Estimates only: a machine-learned model predicted what each named method would give, and no value below is a calculation or measurement. Some random noise has been added.

Evaluating the dopant segregation energy for a single Fe interstitial at the interface between amorphous Sc0.9Hf0.1O1.55 and Si(001) (remark: an idealized interface; a learned potential made the glass) with estimated r2SCAN gives 0.3 eV.
Estimated HSE06 neutral-state binding energy for SiGe with one N atom in an interstitial position sitting right next to Se at a site normally held by Ge: about 2.0 eV.
Checked the estimated r2SCAN solute segregation energy (energy with the dopant at its preferred interface site less that with it in the semiconductor) for a single Zn atom replacing Si located at the SiGe(001)/amorphous Ti0.6Zn0.4O1.6 boundary (remark: an idealized interface; a learned potential made the glass) and got 0.0 eV.
When a film of Ir(111) on RuO2(110) (rutile structure) with S at a dose of 1.0e15 cm^-2 at the interface (remark: this method has passed no lab check, and failed one on pairs that react) is treated with estimated r2SCAN+rVV10, the relaxed film-substrate work of separation is about 0.7 J/m2.
Entry for a substitutional Sb atom at the interface between Hf5Ge3 and Si(110) (remark: an idealized interface): estimated r2SCAN segregation energy (final minus initial energy as the dopant leaves the semiconductor interior for the best interface site) = about -1.09 eV.
According to estimated r2SCAN, the interfacial segregation energy (energy at the preferred interface site, taking the semiconductor interior as zero) for an extra Zn atom between lattice sites at the interface that Ge(001) forms with LaS (relaxed from COD 1539531) (remark: an idealized interface) equals -1.95 eV.
Within the estimated HSE06 approximation, the pairwise binding energy for the C_O substitutional defect as a nearest neighbour of the Mo interstitial in quartz-type GeO2 (remark: all defects neutral) takes the value 5.1 eV.
System: P occupying one Si site at the CuS2 (relaxed from COD 9000742)/Si(001) interface (remark: an idealized interface); functional: estimated r2SCAN; dopant segregation energy (positive if the dopant prefers the semiconductor interior to every interface site): -0.08 eV.
Here the pair binding energy (neutral charge states, negative if unbound) for substitutional As on the O site adjacent to the Sb_Mg substitutional defect in MgO (Fm-3m) is given by estimated HSE06 as about 4.63 eV.
Question: For Na at an interstitial site as a nearest neighbour of vanadium on the Ge sublattice in rutile GeO2 (remark: all defects neutral), what is the pair binding energy in estimated HSE06? Answer: 1.0 eV.
For the Rh(001)/SnO2(110) (rutile structure) junction incorporating a sheet density of 3.5e14 Ti atoms per cm² (remark: this method failed a lab check: a work of adhesion's change between two substrates), estimated r2SCAN+rVV10 gives the impurity-modified work of separation as 2.18 J/m2.
With the estimated HSE06 functional, the sequential binding energy (energy with which the preformed neutral cluster holds one further neutral interstitial) for an extra Cu atom between lattice sites added to a dopant-vacancy complex of composition C2V in silicon works out to 3.78 eV.
The estimated HSE06 functional places the binding energy (energy released when two neutral defects form a neutral pair) for a complex of C substituting for N and an extra Ti atom between lattice sites at nearest-neighbour separation in β-Si3N4 at 4.34 eV.
For the Li_i defect captured by the Si monovacancy in Si2N2O, the estimated HSE06 neutral-pair binding energy is 6.60 eV.
Estimated HSE06 puts the binding energy (separated minus paired, all defects neutral) for the first-neighbour pair formed by an added Ru atom on top of the layer and the Hf adatom in monolayer MoSe2 at 2.00 eV.
